Estimates for ideal, clean interfaces

surrogate r²SCAN+rVV10 gives L12 ThRh3(110)/cubic FeNi3(100) a work of separation of 4.5 J/m².